These calculated values have been blurred a little, so none is exact.

Estimated migration barrier ΔE_m in all three dimensions (upper limit) for Sbᵢ migration in lithium tantalate (R3c, rhombohedral, +5 charge state) (approximate DFT (r2SCAN)): 5.3 eV.
In the case of I-42m Cu2ZnSiTe4(001) on P-4m2 AlGaAs2(100) [zincblende (110)], the valence-band offset (Cu₂ZnSiTe₄ minus AlGaAs₂) from approximate r2SCAN+rVV10 with HSE06 band edges is 0.27 eV.
The approximate r2SCAN+rVV10 with HSE06 band edges value of the valence-band offset (Cu₃NbSe₄ minus WSe₂) for cubic Cu₃NbSe₄ (110)/hexagonal WSe₂ (0001) is 0.4 eV.
Estimated unrelaxed interfacial separation energy per unit area for largely disordered AuTi on amorphous HfO2 with 4.5 O/nm² between them (remark: a learned potential made the glass) (approximate DFT (r2SCAN)): 3.5 J/m².
[approximate DFT (r2SCAN)] The per-defect segregation energy for a Σ27(115) grain boundary in Rh with Cl in hole 1 and O in hole 3 and Si for its tight atom is -1.92 eV.
For a system consisting of a substitutional Ti impurity at the Hf site next to a substitutional Sr impurity at the Hf site (TiHf–SrHf) in ordered Hf₀.₅Zr₀.₅O₂ (Pc, ordered alloy) (remark: the host may rearrange around Sr_Hf–Ti_Hf(0)), the approximate hybrid DFT (HSE06) (0/2-) charge transition level above the VBM is about 1.42 eV.
The predicted electron barrier height for AlN (10-10) covered by CrP₂ (remark: this method failed its lab check), using approximate r2SCAN with HSE06 band edges, is 2.52 eV.
The E_bind (neutral pair from neutral constituents, positive if bound) obtained with approximate hybrid DFT (HSE06) for P on the In site next to a substitutional O impurity at the P site (PIn–OP) in indium phosphide is 2.01 eV.
The approximate hybrid DFT (HSE06) functional places the (5+/2+) charge transition level above the VBM for a substitutional N impurity at the O site next to a substitutional F impurity at the O site (NO–FO) in zircon-type ZrSiO₄ (remark: F_O–N_O(+5) may not be converged; the host may rearrange around F_O–N_O(+5)) at about 0.75 eV.
Turning to monolayer Sb2Te3 on AuAl2(111) (remark: this method failed a lab check: a barrier's change between two contacts, against spectra), the approximate r2SCAN+rVV10 with HSE06 band edges electron barrier height amounts to about -0.05 eV.
For Pb in place of Ge or Si at the interface of Ge on Si0.25Ge0.75(001) (1.59×10¹⁴ per cm²) (remark: the alloy is an ordered stand-in), approximate DFT (r2SCAN) gives the interface segregation energy E_seg with respect to bulk Ge as about 0.0 eV.
The short answer is that the approximate DFT (r2SCAN) highest solute-jump saddle-point energy E_sp for O migration by the vacancy mechanism in TiC (Fm-3m, rock-salt, on C's site, paired with a vacancy of C) is 3.20 eV.
At the approximate r2SCAN+rVV10 with HSE06 band edges level, the conduction-band offset (WSeTe minus PtTeSe) for a WSeTe/PtTeSe heterobilayer (remark: unreliable, as it has next to no gap) is about 1.21 eV.
If you need the migration barrier along [0 0 1] for Snᵢ migration in hafnium silicate (I4₁/amd, zircon-type, +4 charge state), approximate hybrid DFT (HSE06) gives 1.09 eV.
Within the approximate DFT (r2SCAN) approximation, the highest solute-jump saddle-point energy E_sp for Zr migration by the vacancy mechanism in Pt (Fm-3m, fcc, on Pt's site, paired with a vacancy of Pt) takes the value about 1.18 eV.
